Machine-learning estimates, not calculations

According to ML-estimated r²SCAN+rVV10, Pmmn RuB2(110) on Pm-3m TiIr3(110) has a work of separation of 5.2 J/m².
At the ML-estimated r²SCAN+rVV10 level, TiC(100) on a Zn(0001) substrate shows a work of separation of 1.7 J/m².
At the ML-estimated r²SCAN+rVV10 level, V(110) on HfO2(111) (baddeleyite structure) (remark: this method failed a lab check: a work of adhesion's change between two substrates) shows a work of separation of 2.4 J/m².
According to ML-estimated r²SCAN+rVV10, the interface between Pt3Sn(111) and B-terminated aluminium diboride-type TiB2(0001) (remark: this method has passed no lab check, and failed one on pairs that react) has a work of separation of 3.4 J/m².